Estimates, from a fitted model

# ML-estimated forbidden gap [eV]; ML-estimated melting temperature [kelvin]; ML-estimated mean atomic volume [Å³]; ML-estimated characteristic Debye temperature [kelvin]
CuAuGeS4: 1.31 880 20.4 230
Rb2SnBr3.49I2.51: 1.87 727 38.0 110
potassium thallium selenide K1.98Tl0.02Se: 1.88 1130 37.9 190
Rb2TeI5.94Br0.06: 1.40 800 43.1 110
sodium zinc phosphide NaZn4P3: 1.44 1237 18.86 310
In3Te3Cl: 1.12 810 32.2 150
sodium samarium tungsten oxide Na5SmW4O16: 4.12 1215 14.52 330
Hf0.03Zr0.97Se2: 1.12 1623 25.1 220
Rb2HgGeTe4: 1.07 861 35.3 130
ordered LaI0.25Cl0.75O (P4/nmm): 5.23 1765 20.8 270
rubidium cadmium chloride Rb3Cd2Cl7: 4.88 779 29.2 190
Na0.88Ag0.1Ga0.8Al0.2Te2: 1.48 915 29.4 160
TbScS0.05O2.95: 5.33 2346 12.52 510
strontium zinc magnesium phosphide SrZn1.75Mg0.25P2: 1.61 1567 20.9 370
gadolinium gallium bismuth sulfide Gd4GaBiS9: 2.14 1556 22.4 260
Cd4Ge0.85Sn0.15S6Co0.005: 2.46 1286 23.6 220
Mg18MnRe6N18O4: 1.57 1839 10.97 540
WSe1.98S0.02: 1.58 1644 20.2 230
BaSiS3: 4.06 1361 25.8 240
GdAlO0.9S2.1: 3.34 1622 17.13 370
barium lanthanum titanium oxide Ba0.711La0.29TiO2.87: 3.24 2069 12.93 470
Ge0.13Te0.2Pb0.8Se0.87: 0.42 1029 29.4 160
cadmium calcium oxide Cd0.86Ca0.14O: 2.68 1646 13.39 340
Rb4MnZn4S8: 3.04 1247 25.2 240
Ag2GeHgTe4: 0.39 847 30.8 150
cesium indium chloride CsInCl4: 4.91 696 32.8 140
Ca3AsI3: 2.65 1425 34.6 210
KCo(SeO3)2: 3.65 931 14.91 290
holmium iron chromium oxide HoFe0.36Cr0.64O3: 2.01 2200 11.14 480
Si5Se6: 2.05 860 25.8 210
CsB3P2S10: 3.46 786 23.2 230
PbNBr0.8F0.2: 2.30 765 22.3 150